All results below come from a machine-learned surrogate that estimates what the named method would give; none is a calculation or measurement. Some random noise has been added.

When F on Si's site next to Ru on Si's site in diamond cubic Si (Fd-3m) is treated with surrogate HSE06, the E_b (neutral pair from neutral constituents, isolated defects minus complex) is 1.9 eV.
In this work, the complex binding energy (energy released on pairing) for neutral defects for a Cu–Fe defect pair (Cu_Ge–Fe_Ge) in germanium at the surrogate HSE06 level is 0.2 eV.
Modelling the defect in germanium made by adding Cr at an interstitial site to a dopant-vacancy complex of composition Si3V (remark: all defects neutral) with surrogate HSE06, one finds that the binding energy of the added interstitial is about 4.0 eV.
The surrogate HSE06 result for the binding energy (positive if they attract) (between neutral defects) of the Ba_Si-P_Ge associate in zinc-blende Si0.5Ge0.5 (#216, compositionally ordered alloy) is about 2.3 eV.
Applied to a monovacancy with two As and one S substituted in its first shell in diamond cubic Si (Fd-3m), surrogate HSE06 gives the cluster binding energy (isolated neutral vacancy and dopants minus the neutral cluster) as 6.3 eV.
Note that the surrogate HSE06 interstitial trapping energy for an interstitial Pd atom trapped by the Te2V cluster in elemental silicon (Si) (remark: all defects neutral) is 2.51 eV.
This section concerns the Li-Ru pair (Li$_{\mathrm{Si}}$–Ru$_{\mathrm{i}}$) in zinc-blende SiGe (ordered alloy structure), whose pair binding energy (neutral pair from neutral constituents, positive means attraction) in surrogate HSE06 is about 2.51 eV.
Note on the H-Ni pair (Hᵢ–Niᵢ) in elemental silicon: binding energy (positive if they attract) (between neutral defects) with surrogate HSE06 is about 1.3 eV.
For Cd_Si–Li_i in diamond cubic silicon, the surrogate HSE06 binding energy Eb (neutral defects, energy cost of separating the pair) is 1.62 eV.
Modelling a lattice vacancy paired with a substitutional magnesium dopant in diamond-cubic germanium (No. 227) with surrogate HSE06, one finds that the binding energy (positive if they attract) (between neutral defects) is about 2.2 eV.
Density functional theory with surrogate HSE06 puts the overall cluster binding energy (all species neutral, positive when more stable than the fully separated parts) for the vacancy-dopant cluster PIn3V in Si-I at 6.3 eV.
